{"formula": "Mg2SnGeN4", "sg": "Pmn21", "case": "Mg on Sn's site", "xc": "ML-HSE06", "remark": "further charges may be stable", "acceptor ionization energy (−/0) [eV]": 0.78}
{"formula": "AgGaTe₂", "sg": "I4̄2d", "case": "gallium-on-tellurium antisite", "xc": "ML-r²SCAN+rVV10 with HSE06 band edges", "remark": "further charges may be stable", "acceptor ionization energy (−/0) [eV]": 0.56}
{"formula": "AgGaS₂", "sg": "Pna2₁", "case": "substitutional phosphorus on the sulfur site", "xc": "ML-r²SCAN with HSE06 band edges", "remark": "further charges may be stable", "acceptor ionization energy (−/0) [eV]": 1.10}
{"formula": "ordered Ga₀.₅Al₀.₅Sb", "sg": "I4̄2d", "case": "substitutional magnesium on the gallium site", "xc": "ML-r²SCAN+rVV10 with HSE06 band edges", "remark": "further charges may be stable", "acceptor ionization energy (−/0) [eV]": 0.01}
{"formula": "Li4SrP2", "sg": "R-3m", "case": "Fe on Li's site", "xc": "ML-r²SCAN with HSE06 band edges", "remark": "further charges may be stable", "acceptor ionization energy (−/0) [eV]": 1.68}
{"formula": "NiPdF₆", "sg": "R3̄", "case": "palladium-on-nickel antisite", "xc": "ML-DD-RSH-CAM", "remark": "further charges may be stable", "acceptor ionization energy (−/0) [eV]": 5.09}
{"formula": "Mg₂Ti₅Bi₆WO₂₄", "sg": "P1", "case": "missing titanium atom", "xc": "ML-r²SCAN with HSE06 band edges", "remark": "further charges may be stable", "acceptor ionization energy (−/0) [eV]": 1.17}
{"formula": "Y₂O₃", "sg": "P2₁/m", "case": "substitutional lithium on the oxygen site", "xc": "ML-DD-RSH-CAM", "remark": "further charges may be stable", "acceptor ionization energy (−/0) [eV]": 5.90}
{"formula": "RhSb₂", "sg": "P2₁/c", "case": "substitutional lead on the antimony site", "xc": "ML-r²SCAN with HSE06 band edges", "remark": "further charges may be stable", "acceptor ionization energy (−/0) [eV]": 0.00}
{"formula": "Ba₃Si₂As₄", "sg": "C2/c", "case": "substitutional tin on the arsenic site", "xc": "ML-HSE06", "remark": "further charges may be stable", "acceptor ionization energy (−/0) [eV]": 1.01}
{"formula": "BaWO₄", "sg": "I4₁/a", "case": "substitutional germanium on the tungsten site", "xc": "ML-r²SCAN with HSE06 band edges", "remark": "further charges may be stable", "acceptor ionization energy (−/0) [eV]": 2.37}
{"formula": "Sr₃La₂Zn₃Sn₃F₂₄", "sg": "C2/m", "case": "substitutional oxygen on the fluorine site", "xc": "ML-r²SCAN with HSE06 band edges", "remark": "further charges may be stable", "acceptor ionization energy (−/0) [eV]": 1.29}